formula  symmetry  theory  shear modulus G [GPa]
MgCo2Ta2O9  #9  ML-r2SCAN  99
PtSnO4  C2/m  ML-r2SCAN  42.8
Lu3GeSi4  #74  ML-r2SCAN  60
CaMg3B3As  #156  ML-r2SCAN  52
Cu2MnSi4O12  P-1  ML-r2SCAN  43.8
Cu3Pt4Al  #123  ML-r2SCAN  71
LaMg4In8  #139  ML-r2SCAN  15.1
Na3PtIn3O8  C2/m  ML-r2SCAN  50